Machine-learning estimates, not calculations

Task: estimate the surrogate r²SCAN+rVV10 result for P63/mmc MnAs(10-10) on R-3 ZnSnF6(01-12) (remark: this method failed a lab check: work of separation).
Answer: ideal work of separation 0.58 J/m^2

Task: estimate the surrogate r²SCAN+rVV10 result for tetragonal BaMoO$_{4}$(001) on tetragonal AgIn$_{5}$Se$_{8}$(001).
Answer: ideal work of separation 0.4 J/m^2

Task: estimate the surrogate r²SCAN+rVV10 result for P4/mmm CoPt(001) on P-1 CaGe2O5(010) (remark: this method failed a lab check: work of separation).
Answer: ideal work of separation 1.53 J/m^2

Q: What does surrogate r²SCAN+rVV10 give for antifluorite Ir$_{2}$P(110) on trigonal La$_{2}$O$_{2}$Se(0001) (remark: this method failed a lab check: work of separation)?
A: The ideal work of separation is 1.12 J/m^2.

Q: What does surrogate r²SCAN+rVV10 give for Rh(001) on ZrO2(001) (tetragonal zirconia structure) (remark: this method failed a lab check: a work of adhesion's change between two substrates)?
A: The ideal work of separation is 1.77 J/m^2.

Task: estimate the surrogate r²SCAN+rVV10 result for hexagonal LaGa$_{2}$(0001) on hexagonal close-packed Os(0001).
Answer: ideal work of separation 3.7 J/m^2

Task: estimate the surrogate r²SCAN+rVV10 result for P-3m1 PtSe2(0001) on Pnma SrCaGe(101) (remark: this method failed a lab check: work of separation).
Answer: ideal work of separation 1.07 J/m^2

Task: estimate the surrogate r²SCAN+rVV10 result for Cmcm NiB(010) on Pm-3m SrMg(111).
Answer: ideal work of separation 2.22 J/m^2